Formula, Symmetry, Case, Functional, Result
HgBa2Se3, P3_2, -, ML-r²SCAN+rVV10, vibrational free energy (100 K) 7.9 meV/atom
SnIrV, F-43m, calculated at 300 K, ML-DFT (r2SCAN), lattice thermal diffusivity 7.0 mm²/s